Estimates for ideal, clean interfaces

Calculations on rhombohedral Bi4Te3(10-11)/tetragonal xenon difluoride (101) with ML-predicted r2SCAN+rVV10 yield a separation work of 0.9 J/m2.
With ML-predicted r2SCAN+rVV10, we obtain for tetragonal AlInAs2(112) [zincblende (110)]/cubic gallium arsenide (110) a separation work of 1.7 J/m2.